# Learned estimates of DFT results for possibly hypothetical materials

Calculations on the (100) face of cubic NiSiSr (space group P213, No. 198) with ML-r²SCAN yield an isotropic surface stress f (tensile positive) of 0.47 N/m.
Calculations on the (011) face of triclinic ordered K0.5Na0.5SbSe2 (space group P-1, No. 2) with ML-r2SCAN+rVV10 yield an isotropic surface stress f (tensile positive) of 0.13 N/m.